Estimated by a model fitted to DFT

zinc-blende BAs, Si at a site normally held by B next to one Sr atom in place of a host B atom by ML-estimated HSE06 -> stabilization energy of the pair in Si_B(+1) + Sr_B(-1) → Si_B–Sr_B(0) 0.4 eV
anatase TiO2, Se_i in the +2 charge state by estimated HSE06 -> migration barrier 1.21 eV
α-Al2O3 (space group R-3c), Ba on Al's site next to Ga on Al's site by surrogate HSE06 -> binding energy (attraction positive) for Ba_Al(0) + Ga_Al(0) → Ba_Al–Ga_Al(0) 0.22 eV
SnO (space group P4/nmm), Si_O bound to a nearest-neighbour O vacancy in the -2 charge state, tetragonal by estimated r2SCAN -> activation energy for migration 2.31 eV
4H-SiC (space group P63mc), In on Si's site next to vanadium (V, which isn't a vacancy) on C's site by ML-hybrid DFT (HSE06) (remark: shallow levels aren't counted) -> (0/-) CTL below the CBM 0.63 eV
beta-Si3N4 (space group P63/m), Ga on Si's site next to interstitial H by surrogate HSE06 -> binding energy associated with Ga_Si(-1) + H_i(-1) → Ga_Si–H_i(-2) -0.46 eV
α-quartz SiO2, Cd_Si substitutional defect and the Ca-on-Si substitution on neighbouring sites by estimated HSE06 (remark: shallow levels aren't counted) -> thermodynamic +2/+1 level above the valence band 0.15 eV
wurtzite AlN, 1NN complex of the Nb-on-Al substitution with As occupying one N site by estimated HSE06 -> stabilization energy of the pair in As_N(0) + Nb_Al(-2) → As_N–Nb_Al(-2) 0.98 eV
diamond cubic Si (space group Fd-3m), complex of interstitial Li and a single Se atom replacing Si at nearest-neighbour separation by estimated HSE06 -> binding energy in the neutral charge state 0.54 eV
GaN (space group P63mc), Zr in interstitial configuration [+3], wurtzite by surrogate r2SCAN -> energy barrier for diffusion (excluding formation) 1.65 eV
hexagonal La2O3, As on La's site next to Y on La's site by surrogate HSE06 -> binding energy (positive if they attract) (As_La(+2) + Y_La(0) → As_La–Y_La(+2)) 0.27 eV
zinc-blende GaP, interstitially diffusing Pt in the 0 charge state by ML-estimated r2SCAN -> migration barrier 0.65 eV
bixbyite In2O3, silicon in place of one oxygen atom beside substitutional niobium on the indium sublattice by estimated HSE06 -> complex binding energy for total charge +6 -1.99 eV
crystalline InGaZnO4, with Ga and Zn ordered in rows, Al on Zn's site next to Ca on Ga's site by ML-estimated HSE06 (remark: shallow levels aren't counted) -> transition level above valence band (+1/0) 0.22 eV
monoclinic HfO2 (space group P21/c), substitutional Si on the O site directly beside an interstitial N atom by ML-estimated HSE06 -> E_B (neutral) 3.45 eV
quartz-type GeO2, Si on the O sublattice paired with Al occupying one Ge site at nearest-neighbour distance by ML-estimated HSE06 -> binding energy for Al_Ge(-1) + Si_O(-1) → Al_Ge–Si_O(-2) -0.9 eV
In0.5Ga0.5As, with In and Ga in alternate (001) planes (the real alloy is mostly random), nearest-neighbor pair of a missing gallium atom and scandium on the gallium site by estimated HSE06 (remark: shallow levels aren't counted) -> position of the -1/-2 level above the VBM 0.35 eV
wurtzite ZnO (space group P63mc), extra, interstitial Be atom beside Nb in place of one Zn atom by ML-estimated HSE06 (remark: shallow levels aren't counted) -> transition level above valence band (+5/+4) 0.95 eV
monoclinic ZrO2 (space group P21/c), complex of Si replacing an O atom and a N_i interstitial by ML-estimated HSE06 (remark: shallow levels aren't counted) -> position of the +3/+1 level above the VBM 2.89 eV
cubic Sc2O3 (space group Ia-3), nearest-neighbor pair of interstitial iron and yttrium on the scandium site by estimated HSE06 -> energy gain upon Y_Sc(0) + Fe_i(+3) → Y_Sc–Fe_i(+3) 0.08 eV
cuprite Cu2O, interstitial Ti atom in charge state +4 by ML-HSE06 -> migration energy 1.07 eV
bulk 2H-MoS2, mobile interstitial H in the +1 charge state by estimated r2SCAN -> migration barrier 0.84 eV
HfZrO4 (space group Pc), Ga_Hf substitutional defect paired with one La atom in place of a host Zr atom at nearest-neighbour distance, an ordered alloy by surrogate HSE06 -> fixed-charge binding energy for Ga_Hf(0) + La_Zr(0) → Ga_Hf–La_Zr(0) 1.2 eV
BN, mobile interstitial Br in charge state -1, zinc-blende by ML-estimated r2SCAN -> rate-limiting migration barrier 2.64 eV
GaSb (space group F-43m), Sn(i) in the 0 charge state, zinc-blende by estimated r2SCAN -> hopping barrier for long-range diffusion 0.78 eV
zinc-blende CdTe, Cl on Te's site next to W on Cd's site by surrogate HSE06 (remark: shallow levels aren't counted) -> transition level below conduction band (+2/+1) 0.97 eV
β-Ga2O3, Li_Ga substitutional defect next to one Ga atom in an interstitial position by surrogate HSE06 (remark: shallow levels aren't counted) -> +2/+1 level relative to the VBM 0.72 eV
YOF (space group R-3m), Be_Y + V_Y complex with charge -4, rhombohedral by estimated r2SCAN -> diffusion barrier 2.5 eV
diamond-cubic Ge, As_Ge substitution next to Te in place of one Ge atom by surrogate HSE06 -> complex binding energy, As_Ge(+1) + Te_Ge(+2) + e⁻ → As_Ge–Te_Ge(+2) -0.25 eV
MgO (space group Fm-3m), first-neighbour pair formed by an extra Cr atom between lattice sites and a single Co interstitial by estimated HSE06 (remark: shallow levels aren't counted) -> thermodynamic charge transition level (+2/+1) from the valence band 4.35 eV
Si2N2O, Cr_int^+3, orthorhombic by estimated r2SCAN -> energy barrier for diffusion (excluding formation) 0.7 eV
zinc-blende ZnTe, S in place of one Te atom beside Br at a Te site by estimated HSE06 (remark: shallow levels aren't counted) -> thermodynamic charge transition level (+1/0) from the valence band 2.2 eV